MgMnAl$_{4}$In$_{9}$Ga$_{9}$ [P6/mmm] / ML-DFT (r2SCAN) / plasma frequency 5.42 eV
RuRhSn$_{2}$ [Pmc2$_{1}$] / ML-hybrid DFT (HSE06) / formation energy per atom -0.28 eV atom⁻¹
interface between Rh(111) and PbWO$_{4}$(001) (scheelite structure) / ML-r²SCAN+rVV10 (remark: this method failed a lab check) / separation work 0.98 J m⁻²
Hf3TaBe4Ge4 [P-3m1] / ML-DFT (r2SCAN) / B$_{0}$ 148 GPa
Y2Si5 [Cmcm], (010) surface / ML-DFT (r2SCAN) / work function Φ 4.43 eV
rhombohedral BaSnF6(11-20) on a hexagonal Ti2GaC(0001) substrate / ML-r²SCAN+rVV10 (remark: this method failed a lab check) / ideal work of separation (W$_{sep}$) 4.18 J m⁻²
Nb$_{3}$Ni$_{4}$Ge$_{4}$ [Immm] / ML-DFT (r2SCAN) / B$_{0}$ 196 GPa
Na10Si4O13 [P-1], interstitial H / ML-hybrid DFT (HSE06) (remark: further charges may be stable) / trap level E$_{t}$ − E$_{v}$ (1+/0) 3.86 eV
H$_{3}$P$_{7}$O$_{9}$ [P1], substitutional Zn on the P site / ML-hybrid DFT (HSE06) (remark: further charges may be stable) / trap level E$_{t}$ − E$_{v}$ (0/1-) 1.38 eV
Cu$_{2}$CdSiSeS$_{3}$ [Cm], substitutional N on the Se site, in the growth that favours it most / ML-r²SCAN with HSE06 band edges (remark: further charges may be stable) / formation energy (E$_{F}$ = E$_{g}$/2) 2.55 eV
non-crystalline 90SiO$_{2}$–10CaO (mol%) / ML-r²SCAN with HSE06's shift (remark: a learned potential made the glass; this method failed a lab check) / predicted Tauc gap 7.20 eV
GaSbO4 [P21212], (101) surface / ML-r²SCAN+rVV10 / surface energy 1.67 J m⁻²
Ca$_{2}$CoIr$_{4}$Ga$_{3}$ [P$\bar{4}$m2], neutral missing Ca atom, Ca-rich / ML-DFT (r2SCAN) / E$_{form}$ 3.85 eV
Sr$_{2}$GeS$_{4}$(010) surface [Pnma] / ML-r²SCAN+rVV10 / surface energy 0.65 J m⁻²
Li$_{3}$CdOF$_{3}$(100) surface [P4/mmm] / ML-DFT (r2SCAN) / surface energy 0.52 J m⁻²
TaPd$_{3}$Se$_{3}$S$_{2}$N(21$\bar{2}$) surface [P$\bar{1}$], from the bulk band edges / ML-DFT (r2SCAN) / VBM depth below vacuum 5.70 eV
LaGa$_{4}$ [C2/m] / ML-DFT (r2SCAN) / plasma frequency 3.69 eV
Ir$_{8}$ZnRh$_{5}$Bi [P4mm] / ML-DFT (r2SCAN) / B$_{0}$ 217 GPa
LuB$_{3}$C$_{3}$ [P6$_{3}$/mcm] / ML-DFT (r2SCAN) / B$_{0}$ 179 GPa
Au$_{2}$Se$_{3}$ [Fdd2] / ML-DFT (r2SCAN) / B$_{0}$ 21.1 GPa
AlTc on top of a-SiO$_{2}$ / ML-DFT (r2SCAN) (remark: a learned potential made the glass; this method failed a lab check) / effective work function 4.04 eV
FeZn on top of a-HfO$_{2}$ / ML-DFT (r2SCAN) (remark: a learned potential made the glass) / unrelaxed work of adhesion 1.02 J m⁻²
non-crystalline 46.8Ta$_{2}$O$_{5}$–14.5Bi$_{2}$O$_{3}$–21HfO$_{2}$–17.7WO$_{3}$ (mol%) / ML-r²SCAN with HSE06's shift (remark: a learned potential made the glass; this method failed a lab check) / predicted Tauc gap 4.22 eV
Sr$_{2}$Zr$_{2}$SbN$_{5}$(0001) surface [P6$_{5}$22] / ML-r²SCAN+rVV10 / VBM depth below vacuum 3.56 eV
SrGaGe$_{2}$As$_{3}$ [Pnma] / ML-hybrid DFT (HSE06) / predicted band gap E$_{g}$ 0.89 eV
single-layer h-BN/PtTe / ML-r²SCAN+rVV10 / rigid work of separation 0.26 J m⁻²
non-crystalline Fe$_{60}$H$_{33}$Al$_{7}$ / ML-DFT (r2SCAN) (remark: a learned potential made the glass; the modulus is about 15% above a fully relaxed glass's) / E-modulus 133 GPa
Ca$_{2}$Rb$_{2}$ZnO$_{2}$S$_{2}$(001) surface [I4/mmm] / ML-DFT (r2SCAN) / surface energy 0.21 J m⁻²
Sr7Dy7Cr3Fe14O40 [I-4] / ML-r²SCAN+U and HSE06 / clamped-ion dielectric permittivity ε(∞) 4.69
CeNb$_{6}$N$_{4}$(111) surface [Pnma] / ML-DFT (r2SCAN) / work function Φ 3.28 eV
FrRbKAs(331) surface [F$\bar{4}$3m] / an ML model of the study of adsorption in HSE06+D4 (starting from r²SCAN's structures) / H* adsorption energy ΔE$_{ads}$ (hybrid DFT, HSE06+D4) -0.11 eV
D03 LaMg$_{3}$(100) deposited on orthorhombic Bi$_{2}$TeO$_{6}$(010) / ML-r²SCAN+rVV10 (remark: this method failed a lab check) / ideal work of separation (W$_{sep}$) 4.46 J m⁻²